Estimates from a network trained on simulations for known or invented materials (not simulated directly)

At the ML-r2SCAN meta-GGA level, amorphous Co74Al13Mg13 (remark: a learned potential made the glass) shows a density of 6.80 g/cm³.
At the ML-r²SCAN on a learned potential's paths level, O vacancy (v_O) diffusion in orthorhombic SiB2O5 (No. 36) (ion charge: -2, path: the easiest) shows a migration barrier of 1.30 eV.
According to ML-r²SCAN+rVV10, Fe(110) on LaOBr(001) (matlockite structure) (remark: this method failed a lab check) has a work of separation of 0.55 J/m².
At the ML-r²SCAN with HSE06's shift level, amorphous Sb58B22P15Li5 oxide (remark: a learned potential made the glass; this method failed a lab check) shows a predicted Tauc gap of 3.69 eV.
At the ML-r²SCAN+rVV10 level, trigonal AuAs2Se (No. 156) shows a plasma frequency of 5.28 eV.
At the ML-r2SCAN meta-GGA level, hexagonal Fe16InAlTa6 (No. 187) shows a predicted band gap of 0.00 eV.
According to ML-r2SCAN meta-GGA, a dilute solid solution of tantalum in face-centered tetragonal indium metal has a heat of solution from its element of 1.89 eV.
At the ML-r2SCAN meta-GGA level, LiRuF5 (C2/c) shows an electron effective mass of 24.2 m_e.
According to ML-r²SCAN+rVV10, Zn2Cd3Cu5Si15Sb10As15 (P21) has an electron effective mass of 0.36 m_e.
At the ML-r²SCAN+U level, AlVO4 (C2/m) (remark: without LO-TO splitting) shows a highest zone-center phonon of 986 cm-1.
At the ML-HSE06 hybrid DFT level, orthorhombic SnNdNa15Ge8P6 (No. 63) (remark: 4f levels left out) shows a predicted band gap of 0.81 eV.
According to ML-r²SCAN, from the Fermi surface, Ba3Ti3O8 (Pmmm) has a mean plasma frequency of 1.94 eV.
At the ML-r2SCAN meta-GGA level, largely disordered Ta3Ag on amorphous ZrO2 with 7 O/nm² between them (remark: a learned potential made the glass; this method failed a lab check) shows an effective work function of 3.84 eV.
According to ML-r²SCAN+D3, amorphous germanium-selenium-sulfur (14 at.% Ge, 49 at.% Se and 37 at.% S) (remark: a learned potential made the glass) has a formation energy of -0.03 eV/atom.
According to ML-r²SCAN+rVV10, the (10-11) face of hexagonal lithium cadmium borate (No. 174) has an ionization potential of 5.64 eV.
At the ML-r2SCAN meta-GGA level, the Mo–Pt antisite pair in orthorhombic PtPdMo (No. 62) (charge: 0) shows an energy to exchange two nearby atoms of 1.11 eV.